the rock-salt MgO (100)/hexagonal Na3As (0001) interface was studied in ML-r2SCAN+rVV10 with HSE06 band edges, where its conduction offset (film less substrate) equals 2.9 eV.
Within ML-DFT-r2SCAN, SnCo5Mn2 [Amm2] is found to have a reflectance (450 nm) of 53 %.
Within ML-DD-r2SCANH with spin-orbit coupling, PaFrSe3 [I4/mmm] is found to have an excess of the least direct gap over the band gap by DD-r2SCANH of 0.01 eV.
Bi2SnAg4Ge [I4/mmm] was studied in ML-r2SCAN+rVV10, where its Young's modulus equals 42 GPa.
Within ML-DFT-r2SCAN, Ti4MnTe2 [I4/m] is found to have a Poisson ratio of 0.24.
SrIn2 [Fd-3m] was studied in ML-DFT-r2SCAN, where its estimated band gap with spin-orbit coupling equals 0.0 eV.
Within ML-DFT-r2SCAN, the neutral O vacancy (VO) in YEu3O6 [Ia-3] (at the O-rich extreme) is found to have a change of net moment of 1.9 μB.
Within ML-r2SCAN+rVV10, MoTeS3Cl [P-1] is found to have a distance to the next valence band of 0.23 eV.
K6Nb3In2Ga6Cu3Se22 [C2/m] was studied in ML-r2SCAN + spin-orbit coupling, where its r2SCAN gap with the coupling equals 0.8 eV.
Within ML-r2SCAN+U, KCoF4 [P21/c] is found to have a largest spin moment within a sphere of 3.1 μB.
PbCu2V2S3O6 [P4/mmm] was studied in ML-r2SCAN+U, where its net magnetic moment equals 0.00 μB/atom.
Within ML-DFT-r2SCAN, Sn4Ni2CdBa4 [I4/mmm] is found to have a states at Fermi level of 0.7 per eV per atom.
GaLi5Te3 [Pnma] was studied in ML-r2SCAN+rVV10, where its volume equals 22 Å³/atom.
NiLa4S7 [C2/m] was studied in ML-DFT-r2SCAN, where its formation energy with spin-orbit coupling equals -2.1 eV/atom.
Al2SrGeO6 [R-3] was studied in ML-DFT-r2SCAN, where its vibrational free energy (1000 K) equals -161 meV/atom.
Within ML-r2SCAN+rVV10, BaPbV2O7 [Pc] is found to have a distance to the next conduction band of 0.0 eV.